These calculated values have been blurred a little, so none is exact

At the approximate HSE level, the Li–Hf complex (Li(Zn)–Hf(In)) in IGZO (P2/m) (long-range-ordered alloy) shows a binding energy (positive means attraction) for (Hf(In)-Li(Zn))⁺¹ formed from Hf(In)⁺¹ + Li(Zn)⁰ of 0.18 eV.
At the approximate HSE level, the Li–Hf complex (Li(i)–Hf(Si)) in α-quartz silica (P3_221) shows a binding energy (positive means attraction) for neutral defects of 1.01 eV.